* Ti₆VIr₅ (No. 65): ML-r2SCAN Young modulus 234 GPa
* K2Na4Ca3S12 (P-1): ML-r2SCAN Young modulus 42.5 GPa
* BaFe₄Al₈ (No. 1): ML-r2SCAN Young modulus 143 GPa
* LiMgTe (No. 216): ML-r2SCAN+rVV10 Young modulus 32.3 GPa
* yttrium oxysulfate (No. 15): ML-r2SCAN Young modulus 140 GPa
* HfTh15C8 (Cm): ML-r2SCAN Young modulus 74 GPa
* Y₁₀Ta₅Ag (No. 125): ML-r2SCAN Young modulus 75 GPa
* Rb₂Ba₃Au₁₈ (No. 42): ML-r2SCAN+rVV10 Young modulus 53 GPa
* Na₂MnTiO₄ (No. 57): ML-r2SCAN+U Young modulus 111 GPa
* CoCu4 (Cmmm): ML-r2SCAN Young modulus 172 GPa
* ZrPAlN (No. 119): ML-r2SCAN Young modulus 171 GPa
* LiPaMoO₆ (No. 113): ML-r2SCAN Young modulus 117 GPa
* Ba₂₄P₈H (No. 3): ML-r2SCAN+rVV10 Young modulus 19.8 GPa
* ordered Sr₂In₀.₅Ga₁.₅Cu (No. 7): ML-r2SCAN Young modulus 48.7 GPa
* La₃SbAs₃Ru₄ (No. 166): ML-r2SCAN+rVV10 Young modulus 134 GPa
* BaPd2Sb2 (P-3m1): ML-r2SCAN Young modulus 65 GPa